BaAg₂InSe₄ (112) surface [I4̄2m, No. 121] by ML-r2SCAN+rVV10 => mean in-plane tensile surface stress 0.56 N/m
CuNi₂SO₆ [P1, No. 1] by ML-r2SCAN+U and HSE06 => I_IR of the strongest band 1186 km/mol